Machine-learning estimates, not calculations

Calculations on CoAl(110) on a Ti-ended 312 MAX-structured Ti3SiC2(0001) substrate with ML-estimated r2SCAN+rVV10 (remark: this method has passed no lab check, and failed one on pairs that react) yield a reversible work per unit area to separate the interface into two free surfaces of 4.67 J m⁻².
Calculations on Fm-3m Al(110) on R-3m KHoS2(10-14) with ML-estimated r2SCAN+rVV10 (remark: this method failed a lab check: work of separation) yield a work per unit area to separate the interface into two free surfaces of 0.89 J m⁻².
Calculations on F-43m YPtSb(100) with a P-6m2 MoC(10-10) overlayer with ML-estimated r2SCAN+rVV10 (remark: this method failed a lab check: work of separation) yield a work per unit area to separate the interface into two free surfaces of 2.6 J m⁻².
Calculations on P63/mmc Mg(10-11) on Fm-3m Cu(100) with ML-estimated r2SCAN+rVV10 yield a work per unit area to separate the interface into two free surfaces of 2.4 J m⁻².
With ML-estimated r2SCAN+rVV10, we obtain for P3_121 IrGe4(10-10) with a P6_3/mmc Nb2AlC(0001) overlayer a work per unit area to separate the interface into two free surfaces of 3.99 J m⁻².
With ML-estimated r2SCAN+rVV10, we obtain for Pnma PdSi(101) with a Pm-3m LiTl(110) overlayer a work per unit area to separate the interface into two free surfaces of 1.76 J m⁻².
Calculations on P6/mmm YSi2(10-11) with a P2_1/m ZrTe3(10-1) overlayer with ML-estimated r2SCAN+rVV10 yield a work per unit area to separate the interface into two free surfaces of 1 J m⁻².
With ML-estimated r2SCAN+rVV10, we obtain for Be(0001) on TaN(110) (rock salt structure) (remark: this method has passed no lab check, and failed one on pairs that react) a reversible work per unit area to separate the interface into two free surfaces of 3.25 J m⁻².
With ML-estimated r2SCAN+rVV10, we obtain for P4/nmm BaHI(001) with a P2_1/c HfO2(11-1) overlayer a work per unit area to separate the interface into two free surfaces of 0.3 J m⁻².
Calculations on C2/m MgV2O6(001) with a Fm-3m Pb(111) overlayer with ML-estimated r2SCAN+rVV10 (remark: this method failed a lab check: work of separation) yield a work per unit area to separate the interface into two free surfaces of 0.4 J m⁻².
With ML-estimated r2SCAN+rVV10, we obtain for Cmcm CaSO4(100) with a P6_3/mmc YSF(0001) overlayer a work per unit area to separate the interface into two free surfaces of 0.67 J m⁻².
Calculations on P-3m1 SrMg2As2(0001) with a C2/c LuNbO4(22-1) overlayer with ML-estimated r2SCAN+rVV10 yield a work per unit area to separate the interface into two free surfaces of 0.95 J m⁻².
With ML-estimated r2SCAN+rVV10, we obtain for Pt3Sn(111) on a wurtzite-structured ZnO(10−10) substrate (remark: this method failed a lab check: a work of adhesion's change between two substrates) a reversible work per unit area to separate the interface into two free surfaces of 1.43 J m⁻².
With ML-estimated r2SCAN+rVV10, we obtain for I-4 Cu2ZnSnS4(001) on Fm-3m TbN(100) a work per unit area to separate the interface into two free surfaces of 1.48 J m⁻².
Calculations on Pnnm OsP2(010) with a P6/mmm MgB2(0001) overlayer with ML-estimated r2SCAN+rVV10 (remark: this method failed a lab check: work of separation) yield a work per unit area to separate the interface into two free surfaces of 3.49 J m⁻².
With ML-estimated r2SCAN+rVV10, we obtain for Pnma PdSi(011) with a P4/mmm MnAl(001) overlayer a work per unit area to separate the interface into two free surfaces of 3.04 J m⁻².
Calculations on Pm-3m Ti3InN(111) on Pnna BiNbO4(010) with ML-estimated r2SCAN+rVV10 (remark: this method failed a lab check: work of separation) yield a work per unit area to separate the interface into two free surfaces of 2.21 J m⁻².
With ML-estimated r2SCAN+rVV10, we obtain for Pnma Ni2Si(001) with a C2/m Ni3Sn4(001) overlayer a work per unit area to separate the interface into two free surfaces of 2.61 J m⁻².
Calculations on R3m NiS(10-11) with an I4/mcm Nb5Si3(101) overlayer with ML-estimated r2SCAN+rVV10 yield a work per unit area to separate the interface into two free surfaces of 3.79 J m⁻².
With ML-estimated r2SCAN+rVV10, we obtain for C2/c Nb2O5(001) with a Fm-3m KH(110) overlayer a work per unit area to separate the interface into two free surfaces of 0.88 J m⁻².
Calculations on I4_1md TaP(103) with a P-3m1 TiTe2(0001) overlayer with ML-estimated r2SCAN+rVV10 yield a work per unit area to separate the interface into two free surfaces of 0.52 J m⁻².
Calculations on P6_3/mmc Sc2O2S(0001) with an I4/mcm Ni2B(110) overlayer with ML-estimated r2SCAN+rVV10 (remark: this method failed a lab check: work of separation) yield a work per unit area to separate the interface into two free surfaces of 1.36 J m⁻².
Calculations on I-42d AgGaS2(101) with a R-3m HgIn(10-14) overlayer with ML-estimated r2SCAN+rVV10 (remark: this method failed a lab check: work of separation) yield a work per unit area to separate the interface into two free surfaces of 0.92 J m⁻².
With ML-estimated r2SCAN+rVV10, we obtain for Cmc2_1 Si2N2O(110) with a Fd-3m YPt2(111) overlayer (remark: this method failed a lab check: work of separation) a work per unit area to separate the interface into two free surfaces of 3.13 J m⁻².
Calculations on P4/nmm CaHCl(001) with a Pm-3m VRh3(110) overlayer with ML-estimated r2SCAN+rVV10 (remark: this method failed a lab check: work of separation) yield a work per unit area to separate the interface into two free surfaces of 0.68 J m⁻².
With ML-estimated r2SCAN+rVV10, we obtain for Pm-3m ScAl3(110) on P63/mmc Ti(10-10) a work per unit area to separate the interface into two free surfaces of 3.4 J m⁻².
With ML-estimated r2SCAN+rVV10, we obtain for Fm-3m Pt(100) with a Cmcm ZrSi2(021) overlayer a work per unit area to separate the interface into two free surfaces of 4.89 J m⁻².
Calculations on Im-3m Ta(110) on F-43m GaSb(110) with ML-estimated r2SCAN+rVV10 (remark: this method failed a lab check: work of separation) yield a work per unit area to separate the interface into two free surfaces of 2.54 J m⁻².
Calculations on Al(001) on a tugarinovite-structured MoO2(−101) substrate with ML-estimated r2SCAN+rVV10 (remark: this method has passed no lab check, and failed one on pairs that react) yield a reversible work per unit area to separate the interface into two free surfaces of 2.77 J m⁻².
Calculations on Mg(0001) on Y-ended YB2(11−21) (aluminium diboride structure) with ML-estimated r2SCAN+rVV10 (remark: this method has passed no lab check, and failed one on pairs that react) yield a reversible work per unit area to separate the interface into two free surfaces of 1.27 J m⁻².
Calculations on Fm-3m Rb2Te(111) with a Fd-3m LaRu2(111) overlayer with ML-estimated r2SCAN+rVV10 (remark: this method failed a lab check: work of separation) yield a work per unit area to separate the interface into two free surfaces of 0.48 J m⁻².
With ML-estimated r2SCAN+rVV10, we obtain for R-3m Y2C(0001) on I4/mmm TiGa3(112) a work per unit area to separate the interface into two free surfaces of 2.49 J m⁻².